Estimates for ideal, clean interfaces

hexagonal Ru7B3(10-10) on a cubic V3Sn(100) substrate / surrogate r2SCAN+rVV10 / work of separation 5.3 J/m²